ML-r2SCAN+rVV10 gives Si0.34Ca0.32B0.21Y0.13O0.971N0.359 glass (remark: a learned potential made the glass) an average cation coordination of 4.77.
ML-r2SCAN+rVV10 gives Si0.71Al0.29O0.778N0.718 glass (remark: a learned potential made the glass) an average cation coordination of 4.07.